{"compound": "SnAg2Pd3", "space_group": "Cmmm", "method": "ML-r²SCAN", "bulk modulus [GPa]": 140}